At the ML-r2SCAN level, ScGaSeO6 (space group P-31c) shows a position of the strongest infrared absorption band of 464 cm^-1. According to ML-r2SCAN, Al5In3Ga2P10 (space group Pmc21) has a position of the strongest infrared absorption band of 409 cm^-1. At the ML-r2SCAN and HSE06 level, Ba6Ca4ZnIr3O20 (space group P1) shows a position of the strongest infrared absorption band of 608 cm^-1. According to ML-r2SCAN+rVV10 and r2SCAN, RbGdCdSe3 (space group Cmcm) has a position of the strongest infrared absorption band of 120 cm^-1. According to ML-r2SCAN+rVV10 and r2SCAN, AgLaAs2S6 (space group P-31c) has a position of the strongest infrared absorption band of 361 cm^-1. At the ML-r2SCAN+rVV10 and r2SCAN level, Cs3RbCd2Cl8 (space group P-3m1) shows a position of the strongest infrared absorption band of 277 cm^-1. According to ML-r2SCAN+rVV10 and r2SCAN, Ag3Al3SiTe8 (space group P-4) has a position of the strongest infrared absorption band of 320 cm^-1. According to ML-r2SCAN, NaLiB2S4 (space group P-31m) has a position of the strongest infrared absorption band of 741 cm^-1. According to ML-r2SCAN, Ti2N2S (space group P63/mmc) has a position of the strongest infrared absorption band of 451 cm^-1. At the ML-r2SCAN+U and HSE06 level, AgVNiF6 (space group C2/c) shows a position of the strongest infrared absorption band of 469 cm^-1. According to ML-r2SCAN, Sr3AsN (space group Pnma) has a position of the strongest infrared absorption band of 289 cm^-1. According to ML-r2SCAN, CdZn4Se4S (space group Imm2) has a position of the strongest infrared absorption band of 246 cm^-1. At the ML-r2SCAN level, LiAsO2 (space group Cmc21) shows a position of the strongest infrared absorption band of 562 cm^-1. According to ML-r2SCAN, Li2Po(OH)6 (space group R-3c) has a position of the strongest infrared absorption band of 1444 cm^-1. At the ML-r2SCAN level, KSiW6NO11 (space group P42/nmc) shows a position of the strongest infrared absorption band of 688 cm^-1. At the ML-r2SCAN level, Tm6CrO12 (space group R-3) shows a position of the strongest infrared absorption band of 305 cm^-1.